ML estimates for real and hypothetical materials (not simulated directly):

When ZrIr4In2Sc [P4/mmm] is calculated with ML-r2SCAN, the ΔH<sub>f</sub> is -0.73 eV per atom.
When a Ta<sub>6</sub>SnTe(310) slab [#63] is calculated with ML-r2SCAN, the surface formation energy is 1.46 J m⁻².
We ran ML-r2SCAN on Y14In21Fe3N36 [P31m] and found that its ΔH<sub>f</sub> is -0.77 eV per atom.
We ran ML-HSE06 on Li<sub>13</sub>YHf<sub>5</sub>N<sub>12</sub> [#157] and found that its estimated electronic band gap is 2.90 eV.
We ran ML-r2SCAN on CdSO4 (cadmium sulfate) [No. 14] and found that its ΔH<sub>f</sub> is -1.54 eV per atom.
When SnCl4·5H2O [C2/c] is calculated with ML-r2SCAN+rVV10, the effective mass of holes is 9.3 m₀.
We ran ML-HSE06 on Ca2Cd2(CN2)N2 [P63/mmc] and found that its estimated electronic band gap is 1.97 eV.
We ran ML-r2SCAN+U on Ca<sub>2</sub>MnPuO<sub>6</sub> [#148] and found that its bulk modulus B<sub>0</sub> is 156 GPa.
We ran ML-r2SCAN+U on a ZrMnAs<sub>2</sub>O<sub>7</sub>(010) slab [#2] (from the bulk band edges) and found that its valence band maximum below the vacuum level is 6.35 eV.
We ran ML-r2SCAN+rVV10 on the interchange of one Ge atom and one Ba atom in BaGe<sub>3</sub>Se<sub>4</sub> [#160] (charge: 0) and found that its E<sub>f</sub> (close antisite pair) is 0.83 eV.
When the In<sub>0.375</sub>Ga<sub>0.625</sub>As<sub>0.875</sub>Sb<sub>0.125</sub>/In<sub>0.4375</sub>Al<sub>0.5625</sub>As<sub>0.25</sub>Sb<sub>0.75</sub> interface on GaAs(110) is calculated with ML-HSE06 + SOC (remark: this method failed a lab check), the barrier height for holes going from the first layer to the second layer is -0.48 eV.
When In<sub>Ge</sub> in Be<sub>2</sub>Ge<sub>2</sub>As<sub>3</sub>P [#5] is calculated with ML-r2SCAN with HSE06 band edges (remark: further charges may be stable), the (0/-1) acceptor level above the valence band is 0.02 eV.
We ran ML-r2SCAN+rVV10 on bilayer TcCl3 (remark: this method failed a lab check) and found that its work of adhesion (W<sub>ad</sub>) is 0.226 J m⁻².
We ran ML-r2SCAN on Cu<sub>9</sub>Si<sub>2</sub>O<sub>8</sub>(YO<sub>3</sub>) [#1] and found that its estimated electronic band gap is 0.59 eV.
We ran ML-r2SCAN on Gd2Cr3O12 [I-4m2] and found that its CBM effective mass is 1.68 m₀.
When Na2TlYF8 [Pmmm] is calculated with ML-r2SCAN, the ΔH<sub>f</sub> is -3.20 eV per atom.
We ran ML-r2SCAN+rVV10 on a BiScTe<sub>3</sub>(10-1) slab [#11] and found that its surface formation energy is 0.32 J m⁻².
When the a-Al<sub>2</sub>O<sub>3</sub>–crystalline Zr<sub>3</sub>IrN<sub>4</sub> interface is calculated with ML-r2SCAN (remark: a learned potential made the glass), the unrelaxed W<sub>sep</sub> is 1.55 J m⁻².
We ran ML-r2SCAN on Si<sub>31.6</sub>Mg<sub>4.7</sub>B<sub>2.7</sub>O<sub>39</sub>N<sub>22</sub> glass (remark: a learned potential made the glass) and found that its static dielectric constant ε<sub>0</sub> is 6.10.
When C<sub>12</sub>H<sub>16</sub>Cl<sub>2</sub>N<sub>4</sub>O<sub>5</sub> [#2] is calculated with ML-r2SCAN+rVV10, the CBM effective mass is 8.4 m₀.
We ran ML-r2SCAN on amorphous Ta71Mg19Ge10 oxide (remark: a learned potential made the glass) and found that its static dielectric constant ε<sub>0</sub> is 16.0.
When the InAlAs (In content 75%)/In<sub>0.25</sub>Al<sub>0.75</sub>As<sub>0.5625</sub>Sb<sub>0.4375</sub> interface on GaSb(001) is calculated with ML-HSE06 + SOC (remark: this method failed a lab check), the barrier height for electrons going from the first layer to the second layer is 0.82 eV.
When Al<sub>6</sub>Ge [#57] is calculated with ML-r2SCAN, the estimated electronic band gap is 0.00 eV.
We ran ML-r2SCAN on Ti6Ta2Mo [P-3] and found that its ΔH<sub>f</sub> is 0.03 eV per atom.
We ran ML-r2SCAN on CsP<sub>4</sub>N<sub>7</sub> [#62] and found that its effective mass of holes is 2.19 m₀.
We ran ML-r2SCAN on TaRuAs [#216] and found that its optical dielectric constant is 17.9.
When GeSiTe glass (atomic ratio Ge:Si:Te = 42:38:20) is calculated with ML-r2SCAN (remark: a learned potential made the glass), the static dielectric constant ε<sub>0</sub> is 18.8.
When Mn<sub>8</sub>RhSi<sub>15</sub>O<sub>40</sub> [#1] is calculated with ML-r2SCAN+U, the shear modulus μ is 73 GPa.
We ran ML-r2SCAN on a Sr<sub>8</sub>Zr<sub>2</sub>GaCu<sub>6</sub>Pt<sub>2</sub>(201) slab [#100] and found that its surface formation energy is 0.68 J m⁻².
We ran ML-r2SCAN on Pd<sub>12</sub>ZnBi<sub>3</sub> [#123] and found that its ΔH<sub>f</sub> is -0.28 eV per atom.
We ran ML-PBEsol on MgBi26As3 [I-43d] and found that its room-temperature resistivity is 140 uOhm cm.
We ran ML-r2SCAN on K<sub>6</sub>Ra<sub>2</sub>CaTe<sub>2</sub>O<sub>12</sub> [#8] and found that its CBM effective mass is 0.50 m₀.